{"compound": "Sc0.9P0.1O1.6 in contact with germanium", "method": "ML-r2SCAN with hybrid band edges", "remark": "a learned potential made the glass; this method failed a lab check", "electron barrier [eV]": 2.90}
{"compound": "Hf0.6Ho0.4O1.54N0.17 in contact with gallium nitride", "method": "ML-r2SCAN with hybrid band edges", "remark": "a learned potential made the glass; this method failed a lab check; 4f levels left out", "electron barrier [eV]": 1.57}
{"compound": "Zr0.8Ta0.2O2.1 in contact with germanium", "method": "ML-r2SCAN with hybrid band edges", "remark": "a learned potential made the glass; this method failed a lab check", "electron barrier [eV]": 2.02}
{"compound": "Si0.6La0.4O1.8 in contact with InGaAs2", "method": "ML-r2SCAN with hybrid band edges", "remark": "a learned potential made the glass; this method failed a lab check", "electron barrier [eV]": 3.81}